Surrogate-model predictions

[ML-HSE06] HfO2, N interstitial, q = +3, polar orthorhombic: migration barrier = 1 eV